FeB₄/H-terminated diamond(111) Schottky junction | ML-r2SCAN with HSE06 band edges (remark: this method failed a lab check) | φ_Bn: 4.88 eV
TaAl₃/ZnSe(001) Schottky junction | ML-r2SCAN with HSE06 band edges (remark: this method failed a lab check) | φ_Bn: 0.67 eV
Hf₄CuSi₄/Si(111) Schottky junction, with segregated As | ML-r2SCAN with HSE06 band edges (remark: this method failed a lab check) | φ_Bn: 0.29 eV
PtGe/ZnO(0001̄) Schottky junction | ML-r2SCAN with HSE06 band edges (remark: this method failed a lab check) | φ_Bn: 0.15 eV
ZrZn₂/AlN(101̄0) Schottky junction | ML-r2SCAN with HSE06 band edges (remark: this method failed a lab check) | φ_Bn: 2.55 eV
Gd₅Si₃/InGaP₂(001) Schottky junction | ML-r2SCAN with HSE06 band edges (remark: this method failed a lab check; 4f levels left out) | φ_Bn: 0.55 eV
CoPt/CdZnTe₂(001) Schottky junction | ML-r2SCAN with HSE06 band edges (remark: this method failed a lab check) | φ_Bn: 0.83 eV
Ti₅Ge₃/Si(100) Schottky junction | ML-r2SCAN with HSE06 band edges (remark: this method failed a lab check) | φ_Bn: 0.31 eV
MoB/InAlP₂(001) Schottky junction | ML-r2SCAN with HSE06 band edges (remark: this method failed a lab check) | φ_Bn: 1.17 eV
TaNi₂/ZnO(101̄0) Schottky junction | ML-r2SCAN with HSE06 band edges (remark: this method failed a lab check) | φ_Bn: -0.16 eV
BeCu/Si(100) Schottky junction | ML-r2SCAN with HSE06 band edges (remark: this method failed a lab check) | φ_Bn: 0.50 eV
Nb₃Ga/GaN(0001̄) Schottky junction | ML-r2SCAN with HSE06 band edges (remark: this method failed a lab check) | φ_Bn: 0.78 eV